{"compound": "orthorhombic YAlTe3", "space_group": "Pna21, No. 33", "method": "ML-r2SCAN", "isotopically pure average lattice thermal conductivity at 300 K (r2SCAN, BTE) [W/m·K]": 1.2}
{"compound": "monoclinic La2Dy2ScMnSe3S6", "space_group": "C2/m, No. 12", "system": "at 300 kelvin", "method": "ML-r2SCAN", "isotopically pure lattice thermal conductivity [W/m·K]": 1.6}
{"compound": "triclinic Ca2Cr3CdIn3S12", "space_group": "P-1, No. 2", "system": "at 300 kelvin", "method": "ML-r2SCAN", "isotopically pure lattice thermal conductivity [W/m·K]": 1.9}
{"compound": "orthorhombic disodium tellurate", "space_group": "Pbcn, No. 60", "system": "temperature: 300", "method": "ML-r2SCAN", "isotopically pure average lattice thermal conductivity at 300 K (r2SCAN, BTE) [W/m·K]": 2.1}
{"compound": "NdYCl3", "space_group": "C2/m", "method": "ML-r2SCAN+rVV10", "isotopically pure average lattice thermal conductivity at 300 K (r2SCAN, BTE) [W/m·K]": 4}
{"compound": "tetragonal Mn2Cr2FeO8", "space_group": "I4/mmm, No. 139", "system": "at 300 kelvin", "method": "ML-r2SCAN+U", "isotopically pure lattice thermal conductivity [W/m·K]": 14}
{"compound": "RbVCl6", "space_group": "C2/m", "system": "at 300 K", "method": "ML-r2SCAN+rVV10", "isotopically pure lattice thermal conductivity [W/m·K]": 0.7}
{"compound": "orthorhombic SrSn2Te3", "space_group": "Immm, No. 71", "system": "at 300 kelvin", "method": "ML-r2SCAN+rVV10", "isotopically pure lattice thermal conductivity [W/m·K]": 1.3}
{"compound": "orthorhombic BaSr3HIN2", "space_group": "Fmm2, No. 42", "method": "ML-r2SCAN", "isotopically pure average lattice thermal conductivity at 300 K (r2SCAN, BTE) [W/m·K]": 1.8}
{"compound": "monoclinic Al3GaO4F4", "space_group": "Cm, No. 8", "system": "at 300 kelvin", "method": "ML-r2SCAN", "isotopically pure lattice thermal conductivity [W/m·K]": 17}
{"compound": "orthorhombic Ba4FeAsO8", "space_group": "Cmmm, No. 65", "system": "at 300 kelvin", "method": "ML-r2SCAN+U", "isotopically pure lattice thermal conductivity [W/m·K]": 4}
{"compound": "orthorhombic LiBe2AlS4", "space_group": "Pna21, No. 33", "system": "at 300 kelvin", "method": "ML-r2SCAN", "isotopically pure lattice thermal conductivity [W/m·K]": 25}
{"compound": "orthorhombic Li6Fe3Si3Sb5As3", "space_group": "Pmc21, No. 26", "system": "at 300 kelvin", "method": "ML-r2SCAN", "isotopically pure lattice thermal conductivity [W/m·K]": 2.1}
{"compound": "triclinic Ba3Li6Ca6As6P2", "space_group": "P-1, No. 2", "system": "at 300 kelvin", "method": "ML-r2SCAN", "isotopically pure lattice thermal conductivity [W/m·K]": 1.6}
{"compound": "orthorhombic RDP", "space_group": "Fdd2, No. 43", "system": "at 300 kelvin", "method": "ML-r2SCAN", "isotopically pure lattice thermal conductivity [W/m·K]": 1.2}
{"compound": "orthorhombic LiBaPuSe3", "space_group": "Cmcm, No. 63", "system": "at 300 kelvin", "method": "ML-r2SCAN+rVV10", "isotopically pure lattice thermal conductivity [W/m·K]": 2.3}
{"compound": "Cs6Ag3Sb2P", "space_group": "Amm2", "system": "at 300 K", "method": "ML-r2SCAN", "isotopically pure lattice thermal conductivity [W/m·K]": 0.4}
{"compound": "monoclinic Be2InSi2N5", "space_group": "Pc, No. 7", "system": "at 300 kelvin", "method": "ML-r2SCAN", "isotopically pure lattice thermal conductivity [W/m·K]": 32}
{"compound": "NaAgZrS3", "space_group": "P21/m", "method": "ML-r2SCAN+D4", "isotopically pure average lattice thermal conductivity at 300 K (r2SCAN, BTE) [W/m·K]": 1.1}
{"compound": "monoclinic Ba4GaNbO8", "space_group": "P21/c, No. 14", "system": "temperature: 300", "method": "ML-r2SCAN+rVV10", "isotopically pure average lattice thermal conductivity at 300 K (r2SCAN, BTE) [W/m·K]": 1.4}
{"compound": "orthorhombic TmBeB5O10", "space_group": "Ibam, No. 72", "system": "at 300 kelvin", "method": "ML-r2SCAN", "isotopically pure lattice thermal conductivity [W/m·K]": 6}
{"compound": "Rb2PbPaSe4", "space_group": "P2/m", "system": "at 300 K", "method": "ML-r2SCAN+rVV10", "isotopically pure lattice thermal conductivity [W/m·K]": 1.2}
{"compound": "monoclinic MgTi(AsO4)2", "space_group": "C2/m, No. 12", "system": "at 300 kelvin", "method": "ML-r2SCAN", "isotopically pure lattice thermal conductivity [W/m·K]": 7}
{"compound": "trigonal AgPtAuF6", "space_group": "P-31c, No. 163", "system": "at 300 kelvin", "method": "ML-r2SCAN", "isotopically pure lattice thermal conductivity [W/m·K]": 0.9}